Approximate values from a learned model for possibly hypothetical materials:

Task: estimate the ML-r2SCAN+rVV10 result for Ba₂S₁₀Sb₄Sn (P4₂/mbc) (calculated at 300 K).
Answer: median mean free path (MFP) of heat-conducting phonons 19.3 nm

Task: estimate the ML-r2SCAN+rVV10 result for Ge₂Te₄Zr (I4̄2m) (calculated at 300 K).
Answer: median mean free path (MFP) of heat-conducting phonons 28.5 nm

Q: What does ML-r2SCAN+rVV10 give for As₂K₂S₇Sm (C2) (calculated at 300 K)?
A: The median mean free path (MFP) of heat-conducting phonons is 9.2 nm.

Q: What does ML-r2SCAN meta-GGA give for K5Cr4Si4O16F (I-4) (at 300 K)?
A: The median mean free path (MFP) of heat-conducting phonons is 21.8 nm.

Task: estimate the ML-r2SCAN meta-GGA result for BaF₅Ga (P2₁) (calculated at 300 K).
Answer: median mean free path (MFP) of heat-conducting phonons 6.4 nm

Task: estimate the ML-r2SCAN+U result for FeHLiO₅V (P1̄) (calculated at 300 K).
Answer: median mean free path (MFP) of heat-conducting phonons 26.6 nm

Task: estimate the ML-r2SCAN+rVV10 result for Li₂PdS (F4̄3m) (calculated at 300 K).
Answer: median mean free path (MFP) of heat-conducting phonons 7.8 nm

Task: estimate the ML-r2SCAN+rVV10 result for In2NpCl6 (P42/mnm) (at 300 K).
Answer: median mean free path (MFP) of heat-conducting phonons 4.6 nm

Q: What does ML-r2SCAN+rVV10 give for Al₂Hg₆Mg₂Te₁₁ (Pnma) (calculated at 300 K)?
A: The median mean free path (MFP) of heat-conducting phonons is 18.0 nm.

Task: estimate the ML-r2SCAN meta-GGA result for CoCu₂GeS₂Te₂ (Fmm2) (calculated at 300 K).
Answer: median mean free path (MFP) of heat-conducting phonons 73 nm

Q: What does ML-r2SCAN meta-GGA give for C₁₄H₂₈N₂O₁₂Zn (P1̄) (calculated at 300 K)?
A: The median mean free path (MFP) of heat-conducting phonons is 11.1 nm.

Q: What does ML-r2SCAN+U give for GdO₁₂V₃Zn₄ (Pm) (calculated at 300 K)?
A: The median mean free path (MFP) of heat-conducting phonons is 20.7 nm.